Machine-learning estimates, not calculations

According to surrogate r2SCAN+rVV10, the P6/mmm ThNi₂(10-10)/P6₃/mmc SrCuAs(11-20) interface (remark: this method failed a lab check: work of separation) has a separation work of 2.5 J/m^2. According to surrogate r2SCAN+rVV10, the P-4m2 Ga₂AsP(100) [zincblende (110)]/Pa-3 FeS₂(100) interface has a separation work of 1 J/m^2.